titanium-niobium-aluminum glass (85 at.% Ti, 9 at.% Nb and 6 at.% Al)
functional: ML-r2SCAN
remark: a learned potential made the glass; the modulus is about 15% above a fully relaxed glass's
Young's modulus: 92 GPa

amorphous Ba/In-doped Ga2O3 (10 cation % Ba and 4 cation % In)
functional: ML-r2SCAN+rVV10
remark: a learned potential made the glass
Young's modulus: 98 GPa

amorphous (Zr0.53Si0.17Sn0.15Hf0.15)O2
functional: ML-r2SCAN+rVV10
remark: a learned potential made the glass
Young's modulus: 123 GPa

amorphous germanium-antimony-selenium (75 at.% Ge, 6 at.% Sb and 19 at.% Se)
functional: ML-r2SCAN+rVV10
remark: a learned potential made the glass
Young's modulus: 59 GPa

lutetium-niobium-boron glass (74 at.% Lu, 16 at.% Nb and 10 at.% B)
functional: ML-r2SCAN
remark: a learned potential made the glass; the modulus is about 15% above a fully relaxed glass's
Young's modulus: 58 GPa

amorphous In41Si59
functional: ML-r2SCAN+rVV10
remark: a learned potential made the glass
Young's modulus: 70 GPa

amorphous cobalt-silicon-hydrogen (29 at.% Co, 60 at.% Si and 11 at.% H, 2.205 g/cc)
functional: ML-r2SCAN+rVV10
remark: a learned potential made the glass
Young's modulus: 130 GPa

amorphous Te-Sc-Pb-O (cation ratio Te:Sc:Pb = 59:21:20)
functional: ML-r2SCAN+rVV10
remark: a learned potential made the glass
Young's modulus: 43 GPa

amorphous Ga40Si17As12Te31
functional: ML-r2SCAN+rVV10
remark: a learned potential made the glass
Young's modulus: 50 GPa

amorphous Bi61B24Ge15 oxide
functional: ML-r2SCAN+rVV10
remark: a learned potential made the glass
Young's modulus: 48 GPa

amorphous Si52La25B23 oxide
functional: ML-r2SCAN+rVV10
remark: a learned potential made the glass
Young's modulus: 61 GPa

amorphous Hf23.1La22.2O5.5N49.3
functional: ML-r2SCAN+rVV10
remark: a learned potential made the glass
Young's modulus: 100 GPa

amorphous Y/Ge-doped SiO2 (13 cation % Y and 7 cation % Ge)
functional: ML-r2SCAN+rVV10
remark: a learned potential made the glass
Young's modulus: 67 GPa

amorphous tin-carbon (29 at.% Sn and 71 at.% C, 2.176 g/cc)
functional: ML-r2SCAN+rVV10
remark: a learned potential made the glass
Young's modulus: 114 GPa

amorphous Ta58W22Ge16Si4 oxide
functional: ML-r2SCAN+rVV10
remark: a learned potential made the glass
Young's modulus: 66 GPa

amorphous Ag90Al6Sn4 oxide
functional: ML-r2SCAN+rVV10
remark: a learned potential made the glass
Young's modulus: 61 GPa